At the ML-r²SCAN level, the dilute limit of As doping in Ag (elemental silver) (P63/mmc) shows an E_sol relative to the pure solute element of 0.32 eV.

At the ML-r²SCAN and r²SCAN+rVV10 level, Rb4SiTeSeS3 (P-1) shows an electronic contribution to the dielectric constant of 3.54.

According to ML-r²SCAN, Ir4Au3Si (I4/mmm) has a formation energy of 0.05 eV/atom.

According to ML-r²SCAN, Cs2SiF6 (cesium fluorosilicate) (P213) has an εs of 5.63.

According to ML-r²SCAN, amorphous Si0.6Sc0.2Mg0.2OxNy (N/(N+O) = 0.27) (remark: a learned potential made the glass) has a formation energy of -2.52 eV/atom.

At the ML-r²SCAN level, a dilute I solute in Mg (Fm-3m) shows an E_sol relative to the pure solute element of 0.30 eV.

According to ML-r²SCAN, Ba4MgCrXeO12 (C2221) has a r2SCAN high-frequency relative permittivity of 4.13.

According to ML-r²SCAN, Mg in Ti at 400 K has a segregation free energy at grain boundaries (ΔF_seg) of -0.17 eV.

At the ML-HSE06 + spin-orbit coupling level, the interface of InAs0.0625P0.9375 with Cd0.1875Mg0.8125Se on InAs(110) (remark: this method failed a lab check) shows a valence-band edge of InAs0.0625P0.9375 above that of Cd0.1875Mg0.8125Se of 1.19 eV.

According to ML-PBEsol, the Mg3In8Ir (101) surface (P422) has a surface formation energy of 0.66 J/m².

According to ML-r²SCAN+rVV10, Pb (111) on an YOF (0001) substrate (remark: this method failed a lab check) has an interface separation energy of 0.31 J/m².

At the ML-r²SCAN+rVV10 level, amorphous Al0.85W0.08Bi0.07O1.62 (remark: a learned potential made the glass) shows a formation energy of -2.99 eV/atom.

At the ML-r²SCAN level, BaPd3In2 (Cmcm) shows a predicted band gap of 0.00 eV.

According to ML-HSE06, C12H7ClFI3 (P-1) has a predicted band gap of 3.54 eV.

At the ML-r²SCAN level, an Ag3Sn/Ge (001) Schottky contact shows an interfacial energy of 0.69 J/m².

At the ML-r²SCAN+rVV10 with HSE06 band edges level, the Zr3Si (110) (P42/n)/CaO (100) (Fm-3m) interface (remark: this method failed a lab check) shows an Ec − EF at the interface of 1.00 eV.

According to ML-r²SCAN on a learned potential's paths, Sc migration by the interstitial mechanism in Sc6Ga5 (P63/mmc) (path: the easiest) has an Em of 0.60 eV.

According to ML-r²SCAN, Sc3Cu4Ga2 (P-3m1) has a predicted band gap of 0.00 eV.

According to ML-r²SCAN+rVV10, amorphous Te0.62Si0.35Hf0.03O2 (remark: a learned potential made the glass) has a density of 4.67 g/cm^3.

At the ML-r²SCAN level, Be/Cd site exchange in Cd4BeS5 (I-4m2) (charge: 0) shows a ΔE for site exchange of a nearby atom pair of 0.08 eV.

According to ML-r²SCAN, the AlVAu3 (0001) surface (R-3m) has a surface formation energy of 0.93 J/m².

At the ML-HSE06 level, AgInW2O8 (P2/c) shows an electronic contribution to the dielectric constant of 4.50.

At the ML-r²SCAN level, Fe2Rh3Mn4 (C2/m) shows a predicted band gap of 0.00 eV.

According to ML-r²SCAN, IrTe2 on GaP(001) has an interfacial energy of 0.78 J/m².

At the ML-r²SCAN+rVV10 level, Na2ScNpTe4 (P2/m) shows a formation energy of -1.37 eV/atom.

According to ML-r²SCAN with HSE06's shift, amorphous Zn0.52Sn0.29Al0.11W0.08O1.505 (remark: a learned potential made the glass; this method failed a lab check) has a predicted Tauc gap of 3.05 eV.

At the ML-r²SCAN+rVV10 level, CsAgWSe4 (I-4) shows a predicted band gap of 1.45 eV.

At the ML-HSE06 level, amorphous Ge10S46Sb14Te30 (remark: a learned potential made the glass) shows a predicted E_gap (excl. tail states) of 1.80 eV.

According to ML-r²SCAN+rVV10, amorphous B0.52Mg0.48OxNy (N/(N+O) = 0.45) (remark: a learned potential made the glass) has a formation energy of -1.94 eV/atom.

At the ML-r²SCAN level, the (001) surface of Nb5WRh2 (P-4m2) shows a workfunction of 4.04 eV.

At the ML-r²SCAN+rVV10 with HSE06 band edges level, CuZn (110) on a CaO (001) substrate shows an Ec − EF at the interface of 2.93 eV.

At the ML-PBEsol level, the (001) surface of Y2HfN3 (C2/m) shows a workfunction of 2.93 eV.